Estimates, from a fitted model

# ML-estimated Debye temperature [kelvins]; ML-estimated thermal expansion coefficient [10⁻⁶/K]; ML-estimated shear modulus G [gigapascals]
Nb3Fe = 384, 7.5, 78
La0.92Nd0.08OBiS2 = 223, 14.7, 30.0
Er2V6Tl3 = 243, 10.7, 44.7
V0.79Nb0.21 = 327, 8.0, 40.5
LiGeN = 500, 14.6, 53
orthorhombic AlMoSi (space group Cmcm) = 589, 9.0, 121
CdAl1.3Ga0.7Se4 = 237, 8.6, 21.3
BaAg2SnS2Se2 = 172, 14.6, 15.0
In0.85Al0.15P = 318, 4.8, 35.0
HoW6Si6 = 471, 6.9, 141
RhSiTb = 331, 10.8, 62
Nb0.26Hf0.74 = 152, 7.6, 28.2
tetragonal YSrTaO4 (space group I4/mmm) = 413, 8.7, 74
TiMoZr = 272, 7.6, 38.6
Be13Tb = 903, 8.7, 123
cubic Ni0.85Au0.15 (space group Fm-3m) = 364, 13.1, 70
tetragonal SmTe1.03Sb0.97 (space group P4/nmm) = 227, 14.0, 34.1
BaAl2As2 = 295, 11.1, 32.4
ZrV0.95Ti0.05 = 217, 7.2, 24.9
BaSi3Ni = 417, 13.4, 56
YbSr2BiO6 = 368, 9.0, 58
BaS2Ta = 245, 12.0, 35.0
CsIn2Se3 = 138, 21.6, 9.8
hexagonal Y2Hf (space group P63/mmc) = 227, 8.7, 28.8
La3TiGa5 = 290, 12.1, 44.7
As9Co2Re3Sr = 321, 10.2, 71
LaRu4Bi12 = 173, 13.8, 31.1
Ag2Pt3 = 259, 10.8, 64
Ge2OZr4 = 352, 9.3, 79
NaZnSi3HO8 = 459, 11.6, 29.6
KSrSb = 201, 21.6, 14.9
Al0.95Cr4Ga0.05B6 = 862, 9.7, 165